Estimates, from a fitted model

ML-estimated E_g [eV]:
La₄FeBi₀.₁Sb₁.₉S₁₀ 1.00
BiIn₂GaS₁.₂Te₄.₈ 0.89
Li₆PS₅Br 3.71
BaHo₂HgGe₃Se₁₁ 1.84
Tb₄Ga₀.₈In₀.₂SbS₉ 2.18
K₂ZnCl₃.₉₉F₀.₀₁ 6.06
Ni₃Te₀.₉₉W₀.₀₁O₆ 2.67
Cu₂S₂Cl₂O₅ 2.97
CdBr 2.69
PbSb₀.₃P₀.₇O₂I 2.76
CdAg₂Cl₄ 3.73
Sr₀.₉₈Ca₀.₀₂CoO₂.₅ 1.09
Tb₂IrSe₅ 0.72
K2Mn3Te4 1.84
Ag₂ZnSn₀.₉₉Ba₀.₀₁Te₄ 0.79
Na3IrH6 [P-31c] 3.32